Estimated by a model fitted to DFT

[surrogate r2SCAN+rVV10] Rh(001)/W-terminated tungsten carbide-type WC(0001) (remark: this method has passed no lab check, and failed one on pairs that react): work of separation = 6.04 J/m²
[surrogate r2SCAN+rVV10] tetragonal CoPt(001) covered by monoclinic ZrTe₃(001): work of separation = 1.86 J/m²
[surrogate r2SCAN+rVV10] cubic Ta(100) covered by hexagonal MoP(101̄1): work of separation = 4.37 J/m²
[surrogate r2SCAN+rVV10] hexagonal Ru₂B₃(101̄1) covered by orthorhombic NiGe(001): work of separation = 3.22 J/m²
[surrogate r2SCAN+rVV10] I41/amd YSi2(101) on P63/mmc Mo2GaC(0001): work of separation = 3.95 J/m²
[surrogate r2SCAN+rVV10] P-3m1 BaMg2Sb2(0001) on F-43m ZnSe(111)A: work of separation = 0.77 J/m²
[surrogate r2SCAN+rVV10] 6H SiC(0001)B covered by rhombohedral RbSmO₂(0001): work of separation = 0.83 J/m²
[surrogate r2SCAN+rVV10] rhombohedral LaCuO₃(112̄0) covered by cubic ZrRh₃(110): work of separation = 3.95 J/m²
[surrogate r2SCAN+rVV10] tetragonal ZnF₂(110) covered by hexagonal Ti₂GaC(101̄0) (remark: this method failed a lab check: work of separation): work of separation = 1.37 J/m²
[surrogate r2SCAN+rVV10] cubic Ra(110) covered by cubic YZn(111): work of separation = 1.3 J/m²
[surrogate r2SCAN+rVV10] Al₃Sc(111)/rutile-type ZnF₂(110) (remark: this method failed a lab check: a work of adhesion's change between two substrates): work of separation = 0.97 J/m²
[surrogate r2SCAN+rVV10] Al(001)/TiO₂(001) (brookite type) (remark: this method failed a lab check: a work of adhesion's change between two substrates): work of separation = 1.32 J/m²
[surrogate r2SCAN+rVV10] cubic Si(110) covered by trigonal Ta₂C(0001) (remark: this method failed a lab check: work of separation): work of separation = 4.35 J/m²
[surrogate r2SCAN+rVV10] Pm-3m Po(100) on I4/mmm Mn2Au(001): work of separation = 2.07 J/m²
[surrogate r2SCAN+rVV10] cubic V(100) covered by monoclinic HfTe₃(001): work of separation = 2.06 J/m²
[surrogate r2SCAN+rVV10] P4/mmm Sr2Nb5O9(001) on Immm V3B4(112): work of separation = 1.72 J/m²